Formula	Symmetry	Theory	Result
W₇VC₂O₁₄(111) slab	P4/m	ML-r²SCAN	work function φ 4.74 eV
Pt₃Sn (111)/anatase-type TiO₂ (101)	-	ML-r2SCAN+rVV10 with HSE06 band edges	ΦBn 0.37 eV